Estimates for ideal, clean interfaces

compound, functional, remark, work of separation [J/m²]
tetragonal YSi2(103)/monoclinic Ta2O5(110) stack, surrogate r2SCAN+rVV10, this method failed a lab check: work of separation, 1.1
cubic Pt(100)/TiO2(112) [I41/amd] stack, surrogate r2SCAN+rVV10, this method failed a lab check: work of separation, 1.2
trigonal CaCd2As2(10-11)/rhombohedral B(11-20) stack, surrogate r2SCAN+rVV10, -, 1.6
cubic K(100)/cubic Cu3TaS4(100) stack, surrogate r2SCAN+rVV10, this method failed a lab check: work of separation, 1
hexagonal Zr3Al3C5(0001)/cubic HoAs(100) stack, surrogate r2SCAN+rVV10, -, 1.6
orthorhombic PtGe2(101)/tetragonal Cu2CdSnS4(001) stack, surrogate r2SCAN+rVV10, this method failed a lab check: work of separation, 0.8
Pm-3m TaIr3(110) on Pnma Sb2Se3(101), surrogate r2SCAN+rVV10, this method failed a lab check: work of separation, 2.8
hexagonal Sr(0001)/hexagonal Nb3Te4(10-10) stack, surrogate r2SCAN+rVV10, -, 1.2
trigonal CaMg2Bi2(0001)/cubic NaBr(110) stack, surrogate r2SCAN+rVV10, -, 0.4
Pt3Sn(111) on MoSi-ended Mo3Si(001) (A15 structure), surrogate r2SCAN+rVV10, "this method has passed no lab check, and failed one on pairs that react", 3.7
cubic Ti2C(111)/cubic RbCaF3(100) stack, surrogate r2SCAN+rVV10, this method failed a lab check: work of separation, 0.9
orthorhombic SrSnO3(010)/cubic GaP(110) stack, surrogate r2SCAN+rVV10, -, 1.2
hexagonal HfB2(0001)/hexagonal WS2(0001) stack, surrogate r2SCAN+rVV10, this method failed a lab check: work of separation, 2.4
hexagonal Co(0001)/tetragonal SnO2(100) stack, surrogate r2SCAN+rVV10, this method failed a lab check: work of separation, 2.1
cubic YB12(110)/cubic InAs(110) stack, surrogate r2SCAN+rVV10, this method failed a lab check: work of separation, 1.7
I4/mcm Ir3Si(110) on P63/mmc Ru(0001), surrogate r2SCAN+rVV10, -, 5.5